Rough figures, taken from calculations and perturbed at random

| crystal | space group | system | method | remark | result |
|---|---|---|---|---|---|
| ZnO | - | Sn_Zn-Cu_Zn complex | approximate HSE | - | binding energy (Cu_Zn⁰ + Sn_Zn¹⁺ → (Cu_Zn-Sn_Zn)¹⁺, positive means attraction) 0.74 eV |
| 4H-SiC | - | Ga_Si-B_Si complex | approximate HSE | - | binding energy (neutral pair from neutral constituents, positive means attraction) -0.05 eV |
| o-HfO2 | Pca2_1, No. 29 | Si_Hf-C_O complex | approximate HSE | - | binding energy (C_O¹⁺ + Si_Hf⁰ → (C_O-Si_Hf)¹⁺, positive means attraction) 2.8 eV |
| baddeleyite (ZrO2) | - | H_i-H_i complex | approximate HSE | - | binding energy (neutral pair from neutral constituents, positive means attraction) 2.71 eV |
| monoclinic Ga2O3 | - | Ga_i-Be_Ga complex | approximate HSE | Be_Ga–Ga_i(+2) has rearranged away from the named sites | binding energy (neutral pair from neutral constituents, positive means attraction) 4.57 eV |
| Si | - | C_Si-C_Si complex | approximate HSE | - | binding energy (C_Si⁰ + C_Si⁰ → (C_Si-C_Si)⁰, positive means attraction) -1.07 eV |
| zinc-blende CdTe | F-43m | Ag on Cd's site next to As on Te's site | approximate HSE | the host may rearrange around Ag_Cd–As_Te(0) | binding energy (neutral pair from neutral constituents, positive means attraction) 0.79 eV |
| HfZrO4 | Pc, No. 7 | Y_Hf-Al_Zr complex, an ordered alloy | approximate HSE | - | binding energy (neutral pair from neutral constituents, positive means attraction) 1.55 eV |
| α-quartz SiO2 | P3221 | Mg on Si's site next to interstitial Li | approximate HSE | the host may rearrange around Mg_Si–Li_i(+2); the host may rearrange around Mg_Si(+1); a lower state of Mg_Si(+1) may be missing | binding energy (Mg_Si¹⁺ + Li_i¹⁺ → (Mg_Si-Li_i)²⁺, positive means attraction) -0.1 eV |
| wurtzite GaN | P63mc | B on Ga's site next to In on Ga's site | approximate HSE | - | binding energy (neutral pair from neutral constituents, positive means attraction) -0.29 eV |
| AlN | - | Zr_Al-Hf_Al complex | approximate HSE | - | binding energy (Hf_Al⁰ + Zr_Al¹⁻ → (Hf_Al-Zr_Al)¹⁻, positive means attraction) 1.42 eV |
| cubic Y2O3 | Ia-3, No. 206 | O_i-Ge_Y complex | approximate HSE | - | binding energy (Ge_Y¹⁻ + O_i²⁻ → (Ge_Y-O_i)³⁻, positive means attraction) -0.03 eV |
| α-Al2O3 | R-3c, No. 167 | Ti_Al-La_Al complex | approximate HSE | - | binding energy (neutral pair from neutral constituents, positive means attraction) 0.47 eV |
| Ge | - | In_Ge-C_Ge complex | approximate HSE | - | binding energy (neutral pair from neutral constituents, positive means attraction) 0.49 eV |
| beta-Si3N4 | P63/m | P on Si's site next to a vacancy of Si | approximate HSE | P_Si–v_Si(-5) may not be converged; P_Si–v_Si can rearrange into a lower defect; v_Si(-4) may not be converged; v_Si can rearrange into a lower defect | binding energy (P_Si¹⁻ + V_Si⁴⁻ → (P_Si-V_Si)⁵⁻, positive means attraction) -0.29 eV |
| GaAs | - | Mg_Ga-Mg_Ga complex | approximate HSE | - | binding energy (neutral pair from neutral constituents, positive means attraction) -0.42 eV |
| InGaZnO4 | P2/m, No. 10 | Mg_Zn-Ga_Zn complex, an ordered alloy | approximate HSE | - | binding energy (Ga_Zn¹⁺ + Mg_Zn⁰ → (Ga_Zn-Mg_Zn)¹⁺, positive means attraction) 0 eV |
| zincblende BN | - | H_i-V_B complex | approximate HSE | - | binding energy (V_B²⁻ + H_i¹⁺ → (V_B-H_i)¹⁻, positive means attraction) 6.34 eV |
| bixbyite In2O3 | Ia-3 | N on O's site next to Ti on In's site | approximate HSE | - | binding energy (N_O¹⁺ + Ti_In¹⁺ → (N_O-Ti_In)²⁺, positive means attraction) 0.24 eV |